Estimates, from a fitted model

Each compound, then its ML-estimated thermal conductivity [W m⁻¹ K⁻¹]
Ca₃Cu₅O₈: 5.5
HfRhAs: 4.80
Cu0.97O0.03I: 1.22
Hg₀.₅Cu₀.₅Br₂: 0.70
SnCl4: 1.25
Pd0.1Zn0.9F2: 3.70
Nd2Hf1.69Pb0.31O7: 1.60
Sm3Dy2GaO9: 2.35
LiGaMo₃S₈: 3.08
triclinic Ag₂Ge₀.₆Si₀.₄Se₃ (space group P1̄): 0.216
Sr₄Zn₂GaSb₃P₂: 1.18
Cr₀.₀₂Al₁.₉₈BeO₄: 28.6
SrYS: 15.4
Bi₃Ga₅O₁₂: 3.95
AgYSe₂: 1.00
rhombohedral CrSnS₃ (space group R3̄): 1.69